Calculated results with some random noise added

Task: estimate the approximate HSE06 result for the nearest-neighbour configuration of an interstitial H atom and La at a site normally held by Hf in monoclinic HfO2 (P21/c).
Answer: energy of the +1/0 transition above the valence band top 0.76 eV